Task: estimate the ML-r2SCAN result for Rh₃IrCo₅Ga₆Hf₆ in F4̄3m.
Answer: mean field temperature 338 K

Q: What does ML-r2SCAN give for CdZnTeSe in Cc (at 300 K)?
A: The lattice thermal conductivity is 5 W/(m K).

Task: estimate the ML-r2SCAN result for ZnCrLa₆ in I4/mmm.
Answer: lowest plasma frequency 1.8 eV

Q: What does ML-r2SCAN+U+rVV10 give for V₃KSi₆O₁₇ in Cm?
A: The density is 3.0 g/cm³.